Rough figures, taken from calculations and perturbed at random

We ran approximate HSE06 on the Zr_Ga–C_O pair in β-gallium oxide and found that its E_bind (positive = bound) for Fermi level at the conduction band minimum is 0.61 eV.
We ran approximate HSE06 on the O_i–Te_Si pair in diamond cubic silicon (space group Fd-3m, #227) and found that its E_bind (positive = bound) for Fermi level at the valence band maximum is 0.4 eV.
We ran approximate HSE06 on the V_O–Hf_Si pair in alpha-quartz silica (space group P3221, #154) and found that its E_bind (positive = bound) for (Hf_Si-V_O)^0 from Hf_Si^0 + V_O^0 is -0.17 eV.
We ran approximate HSE06 on the Sc_Ga–Be_Ga pair in α-gallium nitride and found that its E_bind (positive = bound) for (Be_Ga-Sc_Ga)^1- from Be_Ga^1- + Sc_Ga^0 is 0.01 eV.